Estimates for ideal, clean interfaces

- TiIr3(110) deposited on ScGe(010): estimated r2SCAN+rVV10 work of separation 4.57 J/m²
- AgMg(110) in contact with N-terminated MoN(11−20) (δ-MoN type): estimated r2SCAN+rVV10 (remark: this method has passed no lab check, and failed one on pairs that react) work of separation 1.57 J/m²
- Cmcm CaTi2O4(010) on I4/m Ti5Se4(100): estimated r2SCAN+rVV10 work of separation 1.01 J/m²
- Co2AlSi2(11-20) deposited on Ta(110): estimated r2SCAN+rVV10 work of separation 4.77 J/m²
- ErAs(100) deposited on Os(0001): estimated r2SCAN+rVV10 work of separation 2.73 J/m²
- Cu3Au(111) in contact with RhSi(001) (FeSi type): estimated r2SCAN+rVV10 (remark: this method has passed no lab check, and failed one on pairs that react) work of separation 2.71 J/m²
- BeF2(10-11) deposited on PbBr2(100): estimated r2SCAN+rVV10 work of separation 0.34 J/m²
- BaS3(101) deposited on RuAl2(001): estimated r2SCAN+rVV10 work of separation 1.23 J/m²
- Pm-3m SmRh(111) on Pm-3m Sc3InN(111): estimated r2SCAN+rVV10 work of separation 3.05 J/m²
- P4/mbm V3B2(110) on P63/mmc Ru(10-10): estimated r2SCAN+rVV10 work of separation 5.97 J/m²
- ScSe(100) deposited on Ca2Ta2O7(100): estimated r2SCAN+rVV10 (remark: this method failed a lab check: work of separation) work of separation 0.73 J/m²
- AgYTe2(001) deposited on BaS3(001): estimated r2SCAN+rVV10 work of separation 0.87 J/m²
- Sr2GeSe4(010) deposited on GaSb(110): estimated r2SCAN+rVV10 work of separation 0.53 J/m²
- InBi(001) deposited on AgCd2GaS4(100): estimated r2SCAN+rVV10 (remark: this method failed a lab check: work of separation) work of separation 0.54 J/m²
- LaBi(100) deposited on rhombohedral CuAlO2(11-20): estimated r2SCAN+rVV10 (remark: this method failed a lab check: work of separation) work of separation 1.33 J/m²
- R-3m Sr2NI(0001) on I4/mmm Sr4P2O(101): estimated r2SCAN+rVV10 work of separation 0.33 J/m²
- P63/mmc TiSe(10-10) on P63mc ZnO(10-10): estimated r2SCAN+rVV10 (remark: this method failed a lab check: work of separation) work of separation 1.07 J/m²
- Cr5B3(112) deposited on Cu2MgSiS4(010): estimated r2SCAN+rVV10 (remark: this method failed a lab check: work of separation) work of separation 2.3 J/m²
- Ti5Te4(110) deposited on HfRu(100): estimated r2SCAN+rVV10 work of separation 2.47 J/m²
- SnO2(100) deposited on AlP(110): estimated r2SCAN+rVV10 work of separation 2.22 J/m²
- P-31m PbSb2O6(10-12) on P42/nmc HfO2(100): estimated r2SCAN+rVV10 work of separation 2.1 J/m²
- Nb5N6(0001) deposited on RuO2(101): estimated r2SCAN+rVV10 work of separation 3.2 J/m²
- RuO2(110) deposited on CsHgF3(100): estimated r2SCAN+rVV10 (remark: this method failed a lab check: work of separation) work of separation 1.33 J/m²
- I4/mcm Zr2Ni(110) on R-3m CuInO2(01-12): estimated r2SCAN+rVV10 (remark: this method failed a lab check: work of separation) work of separation 3.5 J/m²
- SrSnO3(001) deposited on Ca3WO6(010): estimated r2SCAN+rVV10 work of separation 2.75 J/m²
- MgPd(110) deposited on AgCd2GaS4(100): estimated r2SCAN+rVV10 (remark: this method failed a lab check: work of separation) work of separation 1.3 J/m²
- In(101) deposited on Ti3Al(10-10): estimated r2SCAN+rVV10 work of separation 2.66 J/m²
- Ir3Si(001) deposited on Sc4C3(100): estimated r2SCAN+rVV10 (remark: this method failed a lab check: work of separation) work of separation 3.9 J/m²
- Pd16S7(110) deposited on AgInTe2(110): estimated r2SCAN+rVV10 (remark: this method failed a lab check: work of separation) work of separation 1.61 J/m²
- I4/mcm Hf2Si(101) on Im-3m W(100): estimated r2SCAN+rVV10 work of separation 5.31 J/m²
- MnAl(001) deposited on BaH2(001): estimated r2SCAN+rVV10 (remark: this method failed a lab check: work of separation) work of separation 1.33 J/m²
- Fm-3m CoSi2(110) on P63mc InN(10-10): estimated r2SCAN+rVV10 (remark: this method failed a lab check: work of separation) work of separation 2.23 J/m²